Estimates from a network trained on simulations for known or invented materials.

Formula & Symmetry & System & Functional & Result \\
\hline
CsSSi & P213 & (110) surface & ML-RPBE & RPBE adsorption energy of H 0.27 eV \\
Ca3Ta2Ni5Pt7 & P1 & (010)-oriented surface & ML-RPBE & CO adsorption energy (RPBE) -1.70 eV \\
NaBiWO4(SO4) & I-4 & (102)-oriented surface & an ML model of the study of adsorption in HSE06 (starting from r2SCAN's structures) & F adsorption energy (HSE06) 1.74 eV \\
scandium orthovanadate & I4_1/amd & (100)-oriented surface & an ML model of the study of adsorption in HSE06 (starting from r2SCAN's structures) & H adsorption energy (HSE06) -0.25 eV \\